* Ga₀.₅Al₀.₅Sb/MgSe₀.₃₁₂₅S₀.₆₈₇₅ heterojunction (substrate: GaSb(001)): ML-HSE06 with spin–orbit coupling (remark: this method failed a lab check) conduction-band offset (MgS₀.₆₈₇₅Se₀.₃₁₂₅ minus Al₀.₅Ga₀.₅Sb) -0.11 eV
* Ga₀.₃₁₂₅In₀.₆₈₇₅As/In₀.₆₂₅Al₀.₃₇₅As₀.₄₃₇₅P₀.₅₆₂₅ heterojunction (substrate: InP(001)): ML-HSE06 with spin–orbit coupling (remark: this method failed a lab check) conduction-band offset (In₀.₆₂₅Al₀.₃₇₅As₀.₄₃₇₅P₀.₅₆₂₅ minus In₀.₆₈₇₅Ga₀.₃₁₂₅As) 0.70 eV
* Si0.5625Ge0.4375/Si0.90625Sn0.09375 on Si(110): ML-HSE06 with spin–orbit coupling (remark: this method failed a lab check) conduction-band offset (Si₀.₉₀₆₂₅Sn₀.₀₉₃₇₅ minus Si₀.₅₆₂₅Ge₀.₄₃₇₅) -0.25 eV
* AlP₀.₉₃₇₅As₀.₀₆₂₅/Ga₀.₃₁₂₅Al₀.₆₈₇₅As heterojunction (substrate: InP(110)): ML-HSE06 with spin–orbit coupling (remark: this method failed a lab check) conduction-band offset (Al₀.₆₈₇₅Ga₀.₃₁₂₅As minus AlAs₀.₀₆₂₅P₀.₉₃₇₅) 0.41 eV
* Cd₀.₁₂₅Zn₀.₈₇₅S/Al₀.₄₃₇₅Ga₀.₅₆₂₅As₀.₆₂₅Sb₀.₃₇₅ heterojunction (substrate: AlAs(001)): ML-HSE06 with spin–orbit coupling (remark: this method failed a lab check) conduction-band offset (Al₀.₄₃₇₅Ga₀.₅₆₂₅As₀.₆₂₅Sb₀.₃₇₅ minus Zn₀.₈₇₅Cd₀.₁₂₅S) 0.35 eV
* Ga₀.₅₆₂₅In₀.₄₃₇₅As/In₀.₃₇₅Al₀.₅₆₂₅Ga₀.₀₆₂₅As heterojunction (substrate: GaAs(001)): ML-HSE06 with spin–orbit coupling (remark: this method failed a lab check) conduction-band offset (In₀.₃₇₅Al₀.₅₆₂₅Ga₀.₀₆₂₅As minus In₀.₄₃₇₅Ga₀.₅₆₂₅As) 0.55 eV
* AlAs0.9375P0.0625/In0.625Al0.375P on GaAs(110): ML-HSE06 with spin–orbit coupling (remark: this method failed a lab check) conduction-band offset (In₀.₆₂₅Al₀.₃₇₅P minus AlAs₀.₉₃₇₅P₀.₀₆₂₅) 0.07 eV
* Si0.6875Ge0.3125/Si0.28125Ge0.59375Sn0.125 on Si0.5Ge0.5(001): ML-HSE06 with spin–orbit coupling (remark: this method failed a lab check) conduction-band offset (Si₀.₂₈₁₂₅Ge₀.₅₉₃₇₅Sn₀.₁₂₅ minus Si₀.₆₈₇₅Ge₀.₃₁₂₅) 0.24 eV
* ZnTe₀.₇₅S₀.₂₅/AlP heterojunction (substrate: Al₀.₂₅Ga₀.₇₅P(001)): ML-HSE06 with spin–orbit coupling (remark: this method failed a lab check) conduction-band offset (AlP minus ZnS₀.₂₅Te₀.₇₅) -0.44 eV
* GaAs/In0.1875Ga0.8125As0.875Sb0.125 on GaAs0.5P0.5(001): ML-HSE06 with spin–orbit coupling (remark: this method failed a lab check) conduction-band offset (In₀.₁₈₇₅Ga₀.₈₁₂₅As₀.₈₇₅Sb₀.₁₂₅ minus GaAs) -0.21 eV
* Al₀.₈₁₂₅In₀.₁₈₇₅P/AlP₀.₇₅As₀.₂₅ heterojunction (substrate: Al₀.₅Ga₀.₅P(001)): ML-HSE06 with spin–orbit coupling (remark: this method failed a lab check) conduction-band offset (AlAs₀.₂₅P₀.₇₅ minus In₀.₁₈₇₅Al₀.₈₁₂₅P) -0.05 eV
* In0.5625Al0.4375As0.3125P0.6875/AlSb on In0.625Ga0.375As(001): ML-HSE06 with spin–orbit coupling (remark: this method failed a lab check) conduction-band offset (AlSb minus In₀.₅₆₂₅Al₀.₄₃₇₅As₀.₃₁₂₅P₀.₆₈₇₅) 0.25 eV
* In₀.₆₂₅Al₀.₁₈₇₅Ga₀.₁₈₇₅As/Al₀.₆₈₇₅Ga₀.₃₁₂₅As₀.₅Sb₀.₅ heterojunction (substrate: InP(001)): ML-HSE06 with spin–orbit coupling (remark: this method failed a lab check) conduction-band offset (Al₀.₆₈₇₅Ga₀.₃₁₂₅As₀.₅Sb₀.₅ minus In₀.₆₂₅Al₀.₁₈₇₅Ga₀.₁₈₇₅As) 0.89 eV
* GaAs/Al₀.₄₃₇₅In₀.₅₆₂₅As heterojunction (substrate: GaAs(001)): ML-HSE06 with spin–orbit coupling (remark: this method failed a lab check) conduction-band offset (In₀.₅₆₂₅Al₀.₄₃₇₅As minus GaAs) 0.02 eV
* GaAs0.625P0.375/In0.625Ga0.375As0.5P0.5 on GaAs(001): ML-HSE06 with spin–orbit coupling (remark: this method failed a lab check) conduction-band offset (In₀.₆₂₅Ga₀.₃₇₅As₀.₅P₀.₅ minus GaAs₀.₆₂₅P₀.₃₇₅) -0.42 eV
* ZnSe/GaP₀.₂₅As₀.₇₅ heterojunction (substrate: GaAs(001)): ML-HSE06 with spin–orbit coupling (remark: this method failed a lab check) conduction-band offset (GaAs₀.₇₅P₀.₂₅ minus ZnSe) 0.02 eV